Crystal & Symmetry & System & Method & Remark & Result \\
\hline
MgCo4O8 & C2/m & - & ML-r²SCAN+U & - & predicted band gap 1.38 eV \\
Ca2ZnMoO6 & P21/c & - & ML-r²SCAN+U and HSE06 & - & electronic permittivity 4.65 \\
Bi$_2$O$_6$ZnZr & No. 14 & point defect V$_{\mathrm{Bi}}$, in the growth limit that most favours this defect & ML-r²SCAN with HSE06 band edges & further charges may be stable & formation energy with Fermi level in mid gap -0.06 eV \\
CuW$_7$(11$\bar{2}$6) surface & No. 166 & - & ML-r²SCAN+rVV10 & - & work function 4.45 eV \\
amorphous As18Ge18Si10Te54 & - & - & an ML model of a learned potential & - & density 4.94 g/cm³ \\
CsO$_2$Sc & No. 15 & - & ML-r2SCAN & - & electronic permittivity 3.10 \\
α-MoB-structured WB(112) with a Pd(001) overlayer & - & - & ML-r²SCAN+rVV10 & this method failed a lab check & work of separation 4.28 J/m² \\
amorphous aluminum silicon oxynitride (Al$_{0.61}$Si$_{0.39}$O$_{1.191}$N$_{0.336}$) & - & - & ML-r2SCAN & a learned potential made the glass & predicted gap with tail states 3.52 eV \\
Mg$_2$NiPd$_9$ & No. 12 & - & ML-r2SCAN & - & bulk modulus 155 GPa \\
CsGaO$_8$S$_2$ & No. 147 & - & ML-HSE06 & - & predicted band gap 7.07 eV \\
ScZrGe & P-62m & - & ML-r2SCAN & - & bulk modulus 104 GPa \\
AgBa$_2$Pd & No. 160 & - & ML-r2SCAN & - & plasma frequency 3.01 eV \\
β-Al$_{0.25}$In$_{0.25}$Ga$_{1.5}$O$_3$–β-Al$_{1.5}$In$_{0.5}$O$_3$ heterointerface, pseudomorphic on β-Al$_{1.5}$Ga$_{0.5}$O$_3$(001) & - & - & an ML model of a dielectric-dependent hybrid + SOC & this method failed a lab check & electron barrier from the first layer into the second 0.80 eV \\
CrCu$_{14}$Pr$_7$Zn$_{25}$ & No. 191 & - & ML-r2SCAN & - & bulk modulus 93 GPa \\
Ni$_2$O$_4$Sr & No. 12 & point defect Sr$_{\mathrm{i}}$, in the growth limit that most favours this defect & ML-r²SCAN with HSE06 band edges & further charges may be stable & formation energy with Fermi level in mid gap 3.54 eV \\
CuInMg$_2$S$_4$ & No. 121 & point defect Li$_{\mathrm{Mg}}$ & ML-r²SCAN with HSE06 band edges & further charges may be stable & transition level above valence band (0/-1) 0.65 eV \\
C(111) (diamond type) with a Mo(110) overlayer & - & - & ML-r²SCAN+rVV10 & this method failed a lab check & work of separation 2.91 J/m² \\
tungsten & No. 223 & isolated Y impurity & ML-r2SCAN & - & heat of solution from its element 2.91 eV \\
Ac$_3$AlSe$_6$ & No. 18 & - & ML-r2SCAN & - & electronic permittivity by r2SCAN 6.51 \\
β-Ga2O3/β-AlGaO3 on β-Al1.5In0.25Ga0.25O3(001) & - & - & an ML model of a dielectric-dependent hybrid + SOC & this method failed a lab check & hole barrier from the first layer into the second 0.11 eV \\
Ba$_8$Ga$_4$HfO$_{24}$Te$_2$Ti & No. 166 & - & ML-r2SCAN & - & electron effective mass 0.53 m_e \\
Hf$_5$Si$_3$/Si(111) stack, with Ti segregated at the interface & - & - & ML-r2SCAN & - & interface energy 0.61 J/m² \\
scheelite-structured LiYF$_4$(112) with a Sn(100) overlayer & - & - & ML-r²SCAN+rVV10 with HSE06 band edges & - & electron barrier 4.04 eV \\
O$_5$SrV$_2$ & No. 59 & - & ML-r²SCAN+U & without LO-TO splitting & highest zone-center phonon 953 cm-1 \\
CrRh$_6$Ru & No. 123 & - & ML-r2SCAN & - & bulk modulus 263 GPa \\
PrRhSi(11$\bar{2}$0) surface & No. 186 & - & an ML model of the study of adsorption in HSE06 (starting from r²SCAN's structures) & - & adsorption energy of H by HSE06 -0.77 eV \\
Ca$_3$Sr$_5$Te$_8$ & No. 166 & - & ML-r²SCAN and r²SCAN+rVV10 & - & electronic permittivity 5.59 \\
As$_2$Ca$_2$Sr(11$\bar{2}$0) surface & No. 164 & from the bulk band edges & ML-HSE06 & - & ionization potential 4.00 eV \\
S$_{16}$Se$_9$W$_8$ & No. 147 & neutral point defect V$_{\mathrm{Se}}$, selenium-rich environment & ML-r2SCAN & - & formation energy 1.43 eV \\
Y3Ta2Pd9S16 & P4/mbm & (100) surface & ML-r²SCAN+rVV10 & - & surface energy 0.96 J/m2 \\
Fe$_{13}$Na$_8$O$_{41}$V$_3$Zn$_9$ & No. 1 & - & ML-r²SCAN+U & - & electron effective mass 7.4 m_e \\
NiB/GaN(000$\bar{1}$) stack & - & - & ML-r²SCAN with HSE06 band edges & this method failed a lab check & electron barrier 0.49 eV \\